1. PrTiNbO6 [P-31c]: ML-HSE (remark: 4f levels left out) estimated band gap E_g 4.98 eV
2. CaBa7O8 [P3m1], (10-10) face, from the bulk band edges: ML-r²SCAN ionisation energy 2.95 eV
3. LiSc3I8 [R-3m]: ML-r2SCAN+rVV10 estimated band gap E_g 0.00 eV
4. film of crystalline Mo3Pd on a-HfO2, interfacial oxygen 4.5 nm⁻²: ML-r²SCAN (remark: a learned potential made the glass; this method failed a lab check) effective workfunction Φ_eff 4.51 eV
5. Mo2N (100) (anti-anatase structure)–Ru (0001) interface: ML-r2SCAN+rVV10 (remark: this method failed a lab check) work of separation 4.32 J m⁻²
6. Re(0001) on Li2CO3(001) (zabuyelite structure): ML-r2SCAN+rVV10 with HSE06 band edges barrier height Φ_Bn 3.92 eV
7. Rb3VO3S [P-4m2], (112) surface: ML-r²SCAN γ_surf 0.29 J m⁻²
8. Sc2InB2 [Cmmm]: ML-r²SCAN ω_p 4.27 eV
9. germanium-silicon-arsenic-tellurium glass (7 at.% Ge, 4 at.% Si, 23 at.% As and 66 at.% Te): an ML model of a learned potential mass per unit volume 5.27 g/cm³
10. tricopper diborate [C2/m], (010) face, from the bulk band edges: ML-HSE ionisation energy 7.40 eV
11. HgGaIO6 [P-31c], (21-31) face: ML-r²SCAN ionisation energy 7.30 eV
12. B14H12Cl3As5Os [C2/c]: ML-r2SCAN+rVV10 CBM effective mass 2.32 m0
13. gallium-silicon-selenium-sulfur glass (18 at.% Ga, 18 at.% Si, 38 at.% Se and 26 at.% S): ML-r2SCAN+rVV10 (remark: a learned potential made the glass) density (d) 3.38 g/cm³
14. yttrium(III) fluoride [P6/mmm], (10-10) face, from the bulk band edges: ML-HSE ionisation energy 10.57 eV
15. spinel Dy2CdS4: ML-r²SCAN effective hole mass 1.00 m0
16. rhenium [P6_3/mmc], Mn as a dilute alloying solute: ML-r²SCAN solution energy referenced to the solute's elemental chemical potential 0.22 eV
17. Mg6Co2O9 [P-31m], (10-11) surface: ML-r²SCAN γ_surf 1.75 J m⁻²
18. Ca3Be4P4F2 [I4/mmm]: ML-r²SCAN CBM effective mass 0.42 m0
19. F8H11N7S5 [P-1]: ML-HSE estimated band gap E_g 3.51 eV
20. amorphous SiO2/HfO2 with a mixed-oxide dipole layer (50% Nb, 50% Sn): ML-r²SCAN (remark: a learned potential made the glass; this method failed a lab check; the HfO2 is largely crystalline) V_t shift -0.159 V
21. sodium bromate [P2_13], for T = 300 K: ML-r²SCAN lattice thermal conductivity κ_l in the absence of isotopic disorder 1.24 W m⁻¹ K⁻¹
22. Hf7ZrAg4Os4 [Amm2]: ML-r²SCAN ω_p 3.13 eV
23. La2Au4InSn3 [P4/mmm]: ML-r²SCAN ω_p 4.42 eV
24. Nb3Sn/Ge (110) interface: ML-r2SCAN with HSE06 band edges (remark: this method failed a lab check) barrier height Φ_Bn 0.52 eV
25. SrAcGdZrO6 [P4_2/mmc], (112) face: ML-r²SCAN γ_surf 1.14 J m⁻²
26. film of CaSr on a-ZrO2: ML-r²SCAN (remark: a learned potential made the glass) work of separation W_sep without relaxation 3.23 J m⁻²
27. GeAsO4 [I4_1md]: ML-HSE estimated band gap E_g 0.66 eV
28. Zn (0001)/phosphorene monolayer junction: ML-r2SCAN+rVV10 ideal work of separation (unrelaxed) 0.55 J m⁻²
29. Fe5Os [Cmmm]: ML-r²SCAN G-modulus 84 GPa
30. Cu (111)/GaS monolayer junction: ML-r2SCAN+rVV10 ideal work of separation (unrelaxed) 0.61 J m⁻²
31. Si25.3Sc9.2Ti1.9Ta1.9O38.8N22.8 glass: ML-r²SCAN (remark: a learned potential made the glass) formation energy per atom (ΔE_f) -2.34 eV per atom
32. Pb2Mn5O12 [C2/m]: ML-r2SCAN+U CBM effective mass 3.1 m0